* Cs6Tl3Fe2Co3F24 (P21, No. 4): ML-r2SCAN+U shifted to the HSE06 gap optical absorption coefficient for vertical transitions at a wavelength of 589 nm 0.0 per μm